Learned estimates of DFT results (not calculations):

When a-Sb19Ge8Te51Se22 is calculated with ML-r2SCAN with HSE06's shift (remark: a learned potential made the glass; this method failed a lab check), the predicted Tauc gap energy ET is 0.77 eV.